Machine-learning estimates, not calculations

ML-estimated HSE06 run on zinc-blende GaAs (space group F-43m), Be interstitial next to an extra, interstitial O atom finished: reaction energy gain for Be_i(+2) + O_i(0) → Be_i–O_i(+2) = 0.4 eV